Task: estimate the ML-r2SCAN result for amorphous Sr50Ca26Si24 oxide (remark: a learned potential made the glass).
Answer: static dielectric constant 11.8

Task: estimate the ML-r2SCAN result for amorphous hafnium aluminum lanthanum oxide (Al/(Hf+Al+La) = 0.14, La/(Hf+Al+La) = 0.09) (remark: a learned potential made the glass).
Answer: static dielectric constant 18.5

Task: estimate the ML-r2SCAN result for amorphous SiBON (32.5 at.% Si, 2.8 at.% B, 55.6 at.% O and 9.1 at.% N) (remark: a learned potential made the glass).
Answer: static dielectric constant 4.23

Task: estimate the ML-r2SCAN result for amorphous HfWAlON (13.3 at.% Hf, 12 at.% W, 8 at.% Al, 51.4 at.% O and 15.4 at.% N) (remark: a learned potential made the glass).
Answer: static dielectric constant 15.7